Formula & Space group & System & Method & Remark & Result \\
\hline
BaLaMgRuO6 & Cm & - & ML-r²SCAN & - & K$_{0}$ 148 GPa \\
cubic PbSe(110)/cubic InP(100) heterostructure & - & - & ML-r2SCAN+rVV10 with HSE06 band edges & - & valence band offset (film relative to the substrate) 0.43 eV \\
amorphous SiO2/HfO2 with an oxide layer of 50% Nb and 50% Tl & - & - & ML-r²SCAN & a learned potential made the glass; this method failed a lab check; the HfO2 is largely crystalline & Vth change -0.640 V \\
crystalline Pt$_{3}$W electrode on amorphous Al$_{2}$O$_{3}$, with 4.5 interfacial O atoms per nm² & - & - & ML-r²SCAN & a learned potential made the glass & work of separation W$_{sep}$ without relaxation 2.08 J m-2 \\
Ru$_{2}$O$_{5}$ & C2/c, No. 15 & - & ML-r²SCAN & - & K$_{0}$ 173 GPa \\
CaCu$_{2}$O$_{2}$ & I4$_{1}$/amd, No. 141 & $\mathrm{Cu_{i}}$ diffusion, ion charge: 1, path: the easiest & ML-HSE06 on a learned potential's paths & - & migration energy 0.01 eV \\
CaGe & Cmcm, No. 63 & (110) slab & ML-r²SCAN & - & surface energy 0.87 J m-2 \\
Fe$_{3}$Co$_{9}$In$_{4}$ & Pm$\bar{3}$m, No. 221 & - & ML-r²SCAN & - & K$_{0}$ 160 GPa \\
amorphous Sn$_{0.8}$Ge$_{0.2}$O$_{2}$/GaN & - & - & ML-r2SCAN with hybrid band edges & a learned potential made the glass; this method failed a lab check & conduction-edge offset (insulator relative to the semiconductor) -1.01 eV \\
SrMoOF$_{4}$ & P$\bar{3}$m1, No. 164 & (10$\bar{1}$0) slab, from the bulk band edges & ML-HSE06 & - & VBM depth below vacuum 5.77 eV \\
β-Al0.5Ga1.5O3/β-Al1.5In0.5O3 on β-Al0.75Ga1.25O3(010) & - & - & an ML model of a dielectric-dependent hybrid with spin–orbit coupling & this method failed a lab check & valence band offset (first layer relative to the second layer) 0.30 eV \\
cubic RuAl(100) contact on rhombohedral GaF$_{3}$(10$\bar{1}$4) & - & - & ML-r2SCAN+rVV10 with HSE06 band edges & this method failed a lab check & Schottky barrier Φ$_{n}$ 1.75 eV \\
PdBi$_{2}$/monolayer WSSe (Se side down) junction & - & - & ML-r2SCAN+rVV10 with HSE06 band edges & this method failed a lab check & Schottky barrier Φ$_{n}$ 0.66 eV \\
a-Se$_{47}$Sn$_{28}$Ge$_{19}$Sb$_{6}$ & - & - & ML-r2SCAN+rVV10 & a learned potential made the glass & formation energy E$_{f}$ -0.19 eV per atom \\
Ga3WRe5 & R-3 & (10-11) surface & ML-r²SCAN & - & surface energy 2.14 J m-2 \\
C12H11NO6 & P-1 & - & ML-r2SCAN+rVV10 & - & heat of formation -0.36 eV per atom \\